CsHgIrCl<sub>6</sub> in P312, no. 149; ML-r2SCAN+rVV10 shifted to the HSE06 gap; static refractive index n(0) 1.8
MnCo<sub>5</sub>O<sub>9</sub> in P-3, no. 147; ML-r2SCAN+U shifted to the HSE06 gap; static refractive index n(0) 2.7
TmSeCl in Pmmn, no. 59; ML-r2SCAN+rVV10 shifted to the HSE06 gap; static refractive index n(0) 2.2
Rb<sub>3</sub>NaPtO<sub>4</sub> in C2/c, no. 15; ML-r2SCAN shifted to the HSE06 gap; static refractive index n(0) 2.0
Mn<sub>2</sub>AlCrGe<sub>2</sub>F<sub>12</sub> in Cm, no. 8; ML-r2SCAN+U shifted to the HSE06 gap; static refractive index n(0) 1.54
SrCaMo<sub>2</sub>N<sub>4</sub>O<sub>2</sub> in C222<sub>1</sub>, no. 20; ML-r2SCAN shifted to the HSE06 gap; static refractive index n(0) 2.7
Ra2CaMoO6 in C2/c; ML-r2SCAN shifted to the HSE06 gap; static refractive index n(0) 2.1
Li<sub>4</sub>Fe<sub>5</sub>P<sub>4</sub>S<sub>3</sub>O<sub>29</sub> in C2/c, no. 15; ML-r2SCAN+U shifted to the HSE06 gap; static refractive index n(0) 1.8
Mg<sub>3</sub>In<sub>2</sub>Te<sub>6</sub> in R3, no. 146; ML-r2SCAN shifted to the HSE06 gap+SOC; static refractive index n(0) 2.6
BGaNP in P2<sub>1</sub>, no. 4; ML-r2SCAN+rVV10 shifted to the HSE06 gap; static refractive index n(0) 2.7
BiMn<sub>3</sub>O<sub>8</sub> in R-3m, no. 166; ML-r2SCAN+U+rVV10 shifted to the HSE06 gap; static refractive index n(0) 2.5
MgNiGeO<sub>4</sub> in Imma, no. 74; ML-r2SCAN shifted to the HSE06 gap; static refractive index n(0) 1.9
Sr<sub>2</sub>LiGd<sub>2</sub>LuBi<sub>2</sub>O<sub>13</sub> in P2<sub>1</sub>/c, no. 14; ML-r2SCAN shifted to the HSE06 gap; static refractive index n(0) 2.1
K6NaPu2Tl10Br22 in R3; ML-r2SCAN+rVV10 shifted to the HSE06 gap; static refractive index n(0) 1.9
Na<sub>4</sub>Sr<sub>4</sub>ZrTiO<sub>10</sub> in P4, no. 75; ML-r2SCAN shifted to the HSE06 gap; static refractive index n(0) 1.8
BiGaHfSnO8 in Imm2; ML-r2SCAN shifted to the HSE06 gap; static refractive index n(0) 2.1